Surrogate-model predictions (not simulated directly).

| Crystal | Space group | Case | Functional | Result |
|---|---|---|---|---|
| Cd₂PCl | Pna2₁ | temperature: 300 | ML-r2SCAN+rVV10 | isotropic average of the lattice thermal conductivity tensor at room temperature without isotopic disorder (phonon Boltzmann equation, r2SCAN meta-GGA) 0.64 W/m-K |
| bismuth aluminum oxide (BiAlO₃) | C2 | calculated at 300 K | ML-r2SCAN+rVV10 | lattice thermal conductivity without isotope scattering 2.66 W/m-K |
| Be28Hg7Au2Se38 | P21/c | at 300 K | ML-r2SCAN+rVV10 | lattice thermal conductivity without isotope scattering 2.05 W/m-K |
| potassium rubidium nickel selenide (K₃RbNi₆Se₈) | P1̄ | - | ML-r2SCAN+rVV10 | isotropic average of the lattice thermal conductivity tensor at room temperature without isotopic disorder (phonon Boltzmann equation, r2SCAN meta-GGA) 0.97 W/m-K |
| calcium scandium oxide (Ca₃Sc₂O₆) | I4/mmm | calculated at 300 K | ML-r2SCAN+U | lattice thermal conductivity without isotope scattering 3.15 W/m-K |
| K2Rb4Be3Sn3Te12 | I-42m | - | ML-r2SCAN | isotropic average of the lattice thermal conductivity tensor at room temperature without isotopic disorder (phonon Boltzmann equation, r2SCAN meta-GGA) 0.47 W/m-K |
| WMnO₃F₂ | Cmcm | calculated at 300 K | ML-r2SCAN+U | lattice thermal conductivity without isotope scattering 2.71 W/m-K |
| barium rhenium sulfide (Ba₂Re₆S₁₁) | R3̄c | - | ML-r2SCAN | isotropic average of the lattice thermal conductivity tensor at room temperature without isotopic disorder (phonon Boltzmann equation, r2SCAN meta-GGA) 1.76 W/m-K |
| NdBa₂SbO₆ | P2₁/c | calculated at 300 K | ML-r2SCAN | lattice thermal conductivity without isotope scattering 1.71 W/m-K |
| Sn₃ZnBaCs₂Te₇ | C2/m | temperature: 300 | ML-r2SCAN+rVV10 | isotropic average of the lattice thermal conductivity tensor at room temperature without isotopic disorder (phonon Boltzmann equation, r2SCAN meta-GGA) 0.298 W/m-K |
| potassium copper phosphide (K₃Cu₃P₂) | R3̄m | calculated at 300 K | ML-r2SCAN | lattice thermal conductivity without isotope scattering 1.10 W/m-K |
| YScTe3S | P-1 | temperature: 300 | ML-r2SCAN | isotropic average of the lattice thermal conductivity tensor at room temperature without isotopic disorder (phonon Boltzmann equation, r2SCAN meta-GGA) 1.01 W/m-K |